compound  space group  system  theory  remark  result
Al<sub>2</sub>Rh<sub>3</sub>Ru<sub>3</sub>Sc<sub>3</sub>Si  F-43m  -  ML-r2SCAN  -  K<sub>0</sub> 189 GPa
(0001)-oriented GeSbZr<sub>2</sub> surface  R-3m  -  ML-r2SCAN+rVV10  -  vacuum work function 5.03 eV
P63/mmc RhTe(10-10) on Fd-3m Si(111)  -  -  ML-r2SCAN+rVV10  this method failed a lab check  interface separation energy 2.09 J/m^2
CuRbS  Cmcm  -  ML-r2SCAN+rVV10  -  direction-averaged phonon thermal conductivity of the isotopically pure crystal at 300 K from the Boltzmann transport equation with r2SCAN 1.65 W/(m·K)
Al<sub>3</sub>Fe<sub>2</sub>W<sub>2</sub>  Cmmm  -  ML-r2SCAN  -  heat of formation -0.09 eV per atom
Co<sub>5</sub>Fe<sub>4</sub>Mg  Pmmm  neutral cobalt vacancy (V<sub>Co</sub>), Co-rich  ML-r2SCAN  -  E<sub>form</sub> 1.78 eV
Ge<sub>2</sub>NY<sub>6</sub>  P2<sub>1</sub>/c  -  ML-r2SCAN  -  plasma frequency ω<sub>p</sub> 1.29 eV
Pt5Ga3 on Si(110)  -  -  ML-r2SCAN  -  specific interface energy γ<sub>i</sub> -0.43 J/m^2
trigonal SrMg<sub>2</sub>Bi<sub>2</sub> (10-11) on a rhombohedral InGaZnO<sub>4</sub> (11-20) substrate  -  -  ML-r2SCAN+rVV10 with HSE06 band edges  -  valence-band offset (film minus the substrate) 3.29 eV
S<sub>28</sub>Sn<sub>5</sub>Y<sub>12</sub>  P1  -  ML-r2SCAN+rVV10  -  predicted E<sub>gap</sub> 1.70 eV
C<sub>10</sub>H<sub>2</sub>I<sub>2</sub>O<sub>2</sub>S<sub>2</sub>  P2<sub>1</sub>/c  -  ML-r2SCAN+rVV10  -  predicted E<sub>gap</sub> 1.93 eV
BePRb  P2<sub>1</sub>  rubidium vacancy (V<sub>Rb</sub>)  ML-r2SCAN with HSE06 band edges  further charges may be stable  acceptor ionization energy (−/0) 0.26 eV
trigonal La<sub>2</sub>O<sub>2</sub>S (01-11) on a tetragonal BaTiO<sub>3</sub> (100) substrate  -  -  ML-r2SCAN+rVV10 with HSE06 band edges  -  valence-band offset (film minus the substrate) 0.77 eV
(100)-oriented Ac<sub>3</sub>GaO surface  Pm-3m  -  ML-r2SCAN  -  vacuum work function 2.56 eV
In<sub>x</sub>Ga<sub>1−x</sub>As (x = 0.75)–Hg<sub>x</sub>Mg<sub>1−x</sub>Se (x = 0.125) heterointerface grown on GaSb(110)  -  -  ML-HSE06 + spin-orbit coupling  this method failed a lab check  valence-band offset (first layer minus the second layer) 1.41 eV
KVIn14H2Cl26  P-1  -  ML-r2SCAN+rVV10  -  heat of formation -1.19 eV per atom
amorphous Se-Te-Ge (27 at.% Te and 20 at.% Ge, balance Se)  -  -  ML-r2SCAN+D3  a learned potential made the glass  formation energy -0.06 eV per atom
Cu<sub>4</sub>Fe<sub>27</sub>Mg<sub>8</sub>Sn<sub>2</sub>Zr<sub>3</sub>  P-3m1  -  ML-r2SCAN, quasi-harmonic to first order  -  direction-averaged linear expansion coefficient α<sub>L</sub>(300 K) computed with the r2SCAN functional 11.8 ×10⁻⁶ K⁻¹
Td-MoTe<sub>2</sub>/1L-PtSe<sub>2</sub> contact  -  -  ML-r2SCAN+rVV10 with HSE06 band edges  this method failed a lab check  barrier height Φ<sub>Bn</sub> 0.81 eV
Ir<sub>3</sub>O<sub>10</sub>Sr<sub>4</sub>  P2<sub>1</sub>/c  -  ML-r2SCAN  -  predicted E<sub>gap</sub> 0.00 eV
Hf<sub>3</sub>MgN  Cmcm  -  ML-LDA  -  K<sub>0</sub> 129 GPa
F<sub>2</sub>MnTeTl  P4/mmm  -  ML-r2SCAN  -  predicted E<sub>gap</sub> 0.00 eV
As<sub>2</sub>LaLi  Pbcm  neutral lithium vacancy (V<sub>Li</sub>), Li-rich  ML-r2SCAN  -  E<sub>form</sub> 1.82 eV
La2Sn5 on 4H-SiC(000-1)  -  -  ML-r2SCAN  -  specific interface energy γ<sub>i</sub> 1.51 J/m^2